formula	space group	functional	remark	result
BaSrCaP2	Cmc21	ML-r²SCAN	-	static permittivity 16.7
Fm-3m Pb(100) on I41/a CaWO4(001)	-	ML-r2SCAN+rVV10 with HSE06 band edges	this method failed a lab check	electron barrier 0.80 eV
Sc2NbAl8(2 1 0) slab	P4/mmm	ML-r²SCAN	-	work function 4.15 eV
In0.9375Ga0.0625As/GaAs0.4375Sb0.5625 on GaP(110)	-	ML-HSE06 + spin-orbit coupling	this method failed a lab check	hole barrier from the first layer into the second -0.35 eV
SiGe covered by a-Lu0.6Y0.4O1.09N0.27	-	ML-r2SCAN with hybrid band edges	a learned potential made the glass; this method failed a lab check	electron barrier 1.67 eV
Ti3VSe8(0001) slab	R-3m	ML-r2SCAN+rVV10	-	work function 5.73 eV
hafnium zirconium zinc oxide glass (Zr/(Hf+Zr+Zn) = 0.27, Zn/(Hf+Zr+Zn) = 0.15)	-	ML-r2SCAN+rVV10	a learned potential made the glass	Young's modulus 140 GPa
amorphous Si36Te36Se28	-	ML-r²SCAN	a learned potential made the glass	static dielectric constant 8.1